Predictions of a model fitted to DFT.

ML-r2SCAN+rVV10 predicts that Sc2Te3 (P21/m) has an effective mass of a hole (m*h) of 0.40 m0.

ML-r2SCAN+rVV10 predicts that Ba16Hf8S35 (P1) has an effective mass of a hole (m*h) of 3.6 m0.

ML-r2SCAN+U gives IrSiAsO6 (P-31c) an effective mass of a hole (m*h) of 2.23 m0.

ML-r2SCAN gives Mg2W3O8 (P63mc) an effective mass of a hole (m*h) of 7.8 m0.

ML-r2SCAN predicts that Ca6Sc2Al5Ta3O24 (R-3m) has an effective mass of a hole (m*h) of 2.14 m0.

ML-r2SCAN+rVV10 predicts that BaAs3F11 (P-1) has an effective mass of a hole (m*h) of 7.5 m0.

ML-r2SCAN gives Na2Zn2As2WO11 (P63) an effective mass of a hole (m*h) of 9.4 m0.

ML-r2SCAN+rVV10 gives Fr8K3LiTa4S16 (Fddd) an effective mass of a hole (m*h) of 4.9 m0.

ML-r2SCAN gives disodium tetrachloropalladate (Na2PdCl4) (P4/ncc) an effective mass of a hole (m*h) of 5.2 m0.

ML-r2SCAN+rVV10 gives BaAl6Cd4SiSe16 (Cm) an effective mass of a hole (m*h) of 1.85 m0.

ML-r2SCAN+U gives BiCoO3 (Pm) an effective mass of a hole (m*h) of 1.58 m0.

ML-r2SCAN+U+rVV10 predicts that Ag2CoI4 (I-42m) has an effective mass of a hole (m*h) of 1.54 m0.

ML-r2SCAN predicts that PdP2O6 (Pmna) has an effective mass of a hole (m*h) of 5.8 m0.

ML-r2SCAN gives LiZnTaO4 (Imma) an effective mass of a hole (m*h) of 2.16 m0.

ML-HSE06 with spin-orbit coupling where it matters, averaged at 300 K, over all directions predicts that MgBeTe2 (I-42d) has an average effective mass of holes with the HSE06 hybrid functional of 0.56 m0.

ML-r2SCAN+rVV10 gives Ba14H14CuN4O8 (P-1) an effective mass of a hole (m*h) of 9.7 m0.

ML-r2SCAN+rVV10 predicts that Cs2PdBrCl3 (Amm2) has an effective mass of a hole (m*h) of 7.8 m0.

ML-r2SCAN gives CaMnCr4S8 (F-43m) an effective mass of a hole (m*h) of 4.1 m0.

ML-r2SCAN+rVV10 predicts that InSbPSe2F7 (P-1) has an effective mass of a hole (m*h) of 1.93 m0.

ML-r2SCAN+U predicts that RaVWO6 (C2) has an effective mass of a hole (m*h) of 9.1 m0.

ML-r2SCAN gives KAcTiO4 (P4/nmm) an effective mass of a hole (m*h) of 4.4 m0.

ML-r2SCAN+rVV10 predicts that Ba5Sb2OSe (P4/mmm) has an effective mass of a hole (m*h) of 0.34 m0.

ML-r2SCAN+rVV10 predicts that K6Ca6NbTlSbAs7 (Pnma) has an effective mass of a hole (m*h) of 3.5 m0.

ML-r2SCAN gives Li3Ta2VNiO10 (Pbcn) an effective mass of a hole (m*h) of 4.0 m0.

ML-r2SCAN predicts that Na4RhSnO6 (C2) has an effective mass of a hole (m*h) of 5.7 m0.

ML-r2SCAN+rVV10 predicts that Sn2H13C4N15O2 (Fdd2) has an effective mass of a hole (m*h) of 11.5 m0.

ML-r2SCAN predicts that Ba5(AsO4)2(RuO4)Ru (Pm) has an effective mass of a hole (m*h) of 11.4 m0.

ML-r2SCAN+U gives MgMnSc2S6 (P21/c) an effective mass of a hole (m*h) of 1.21 m0.

ML-r2SCAN+rVV10 gives CsMgBrCl6 (P312) an effective mass of a hole (m*h) of 18.2 m0.

ML-r2SCAN+rVV10 predicts that BiMgTe2Cl (C2/m) has an effective mass of a hole (m*h) of 0.70 m0.

ML-r2SCAN gives Tl6Zr2O7 (P-3) an effective mass of a hole (m*h) of 0.92 m0.

ML-r2SCAN gives LuNiAs (F-43m) an effective mass of a hole (m*h) of 0.285 m0.